# Estimates from a network trained on simulations for materials that may not exist (not simulated directly)

Compound, Space group, Case, Functional, Result
CaGa2Se2S2, R-3m, at 300 K, ML-r2SCAN+rVV10, lattice thermal conductivity κ_L for 100 nm grains 5.9 W/(m·K)
Er2B4MoIr11Pt6, Immm, -, ML-DFT (r2SCAN), density of states at the Fermi energy 0.493 per eV per atom
ZnIn2Se2O2, "P1, #1", -, ML-r2SCAN+rVV10 shifted to the HSE06 gap, lowest photon energy with direct absorption coefficient α_dir ≥ 1 μm⁻¹ 1.79 eV
Eu6Cd3In3BiPb, "P1, #1", -, ML-DFT (r2SCAN), density of states at the Fermi energy 0.678 per eV per atom